Ga9Hf2Y (#123); ML-DFT-r2SCAN; reflectance R(λ_dip): 58.5 %
HfAc2O5 (#62), for T = 300 K; ML-DFT-r2SCAN; frequency at which the normalised accumulated lattice thermal conductivity reaches 90%: 139 cm⁻¹